ML estimates for real and hypothetical materials (not first-principles results).

At the ML model of the study of adsorption in HSE06+D4 (starting from r2SCAN's structures) level, a (001) slab of CsSmPtO₃ (C2/m) shows a HSE06-D4 Ead of C of 4.52 eV.
According to ML-r2SCAN+rVV10, In₂Se (I4₁/amd) has an enthalpy of formation of -0.37 eV per atom.
According to ML-r2SCAN+rVV10, single-layer tungsten diselenide supported on indium(001) has a Wad (unrelaxed) of 0.37 J m-2.
According to ML-HSE06, a (102) slab of AgHg₂DyS₄ (I4̄2m) (from the bulk band edges) (remark: 4f levels left out) has an IP of 6.31 eV.
At the ML-r2SCAN+rVV10 level, glassy Si–Te–S (6 at.% Si, 60 at.% Te and 34 at.% S) (remark: a learned potential made the glass) shows an energy of formation of 0.00 eV per atom.
According to an ML model of the study of adsorption in HSE06+D4 (starting from r2SCAN+rVV10's structures), a (110) slab of GdAl (P4/mmm) has a HSE06-D4 Ead of O of -2.47 eV.
According to ML-r²SCAN, Ba₃Au/hafnium oxide, with 4.5 O/nm² at the interface (remark: a learned potential made the glass; this method failed a lab check) has an effective work function (EWF) of 3.40 eV.
According to ML-r²SCAN, Ni3CuAl4 (P4/mmm) has a B0 of 167 GPa.
According to ML-r2SCAN+rVV10, bismuth(0001)/Sr-terminated strontium zirconate (101) (orthorhombic perovskite type) (remark: this method failed a lab check) has a separation work of 0.37 J m-2.
At the ML-r2SCAN and r2SCAN+rVV10 level, Mg₃BeZn₆Cd₂Se₁₂ (P1̄) shows a static dielectric constant ε0 of 8.8.
According to ML-r2SCAN+rVV10, glassy AlSiYOx (Al:Si:Y = 55:29:16) (remark: a learned potential made the glass) has an energy of formation of -3.24 eV per atom.
At the ML-HSE06 with spin–orbit coupling level, InP/Zn0.875Cd0.125Se on Si(110) (remark: this method failed a lab check) shows a valence band step from the second layer to the first layer of 0.63 eV.
At the ML-r²SCAN level, Pr₂ScNbO₇ (Imma) shows an enthalpy of formation of -3.57 eV per atom.
At the ML-HSE06 level, Sr6TaP2O (P21/c) shows a predicted band gap Eg of 0.00 eV.
According to ML-r²SCAN, glassy TaSrLiOx (Ta:Sr:Li = 60:26:14) (remark: a learned potential made the glass) has a total dielectric constant (electronic + ionic) of 15.6.
At the ML-r²SCAN level, amorphous Cr87Al13 oxide (remark: a learned potential made the glass) shows a total dielectric constant (electronic + ionic) of 9.9.